Estimates, from a fitted model

For each compound: ML-estimated unit-cell parameter a [Å]; ML-estimated melting temperature [K]; ML-estimated thermal conductivity [W m⁻¹ K⁻¹]; ML-estimated volume per atom V₀ [Å³/atom]; ML-estimated thermal expansion coefficient [10⁻⁶ K⁻¹]
Eu4InRu (space group F-43m): 11.5, 985, 0.94, 31.6, 21.9
CoRbC2 (space group P42/mmc, no. 131): 4.94, 1174, 6.4, 21.1, 18.4
CaCePO (space group P4/nmm, no. 129): 4.20, 2139, 2.56, 20.8, 13.2
Y2Ge2Te2Se3 (space group R-3m, no. 166): 4.28, 1301, 1.11, 27.0, 13.5
In3FeY8 (space group P63mc, no. 186): 9.9, 1401, 1.12, 27.6, 12.4
NdGePO (space group P4/nmm, no. 129): 4.71, 1470, 3.17, 19.16, 11.4
Ti0.84W0.16B2 (space group P6/mmm, no. 191): 3.21, 3221, 75, 8.51, 6.7
PtLu2 (space group I4/mcm, no. 140): 8.5, 1922, 9.4, 23.1, 11.7
Pb3KC2O7F3 (space group P32, no. 145): 6.15, 932, 0.80, 14.70, 21.0
MgInAu (space group P63mc): 7.0, 1017, 59, 20.2, 18.9
CsPbS2 (space group P63/mmc): 5.94, 978, 0.75, 32.9, 22.2
SAl0.2Zn0.8 (space group Fd-3m, no. 227): 6.7, 1709, 4.53, 19.77, 7.8
EuLu2Br2 (space group R-3m): 4.37, 1432, 1.75, 30.4, 19.7
CuK3Cl5 (space group I4/mcm, no. 140): 8.3, 736, 1.21, 27.3, 34.0
Fe4SrSi12 (space group Im-3, no. 204): 7.2, 1469, 5.5, 13.87, 10.6
CaSn2Os2 (space group I4/mmm, no. 139): 4.64, 1673, 7.7, 21.0, 9.8
Pt0.4Cu0.6 (space group Fm-3m, no. 225): 3.29, 1390, 130, 13.22, 11.9
Bi2TmBrS4 (space group P4/mmm, no. 123): 4.16, 1257, 0.64, 24.6, 15.5
Si4W (space group P63/mmc, no. 194): 4.57, 1858, 23.7, 14.01, 8.2
InYb3O (space group Pm-3m, no. 221): 4.73, 1569, 8.4, 22.8, 16.2
NaRb2GaF6 (space group Fm-3m): 8.2, 1210, 2.27, 14.88, 27.7
Li8Si5C4S16N8 (space group P42/mmc, no. 131): 8.4, 699, 2.88, 19.80, 19.7
Lu0.9Fe5.99Mn0.01Sn6 (space group P6/mmm, no. 191): 5.53, 1368, 7.4, 16.95, 14.2
Fe0.15Zn2.85TmO0.92 (space group Pm-3m, no. 221): 6.8, 1367, 11.6, 15.00, 15.6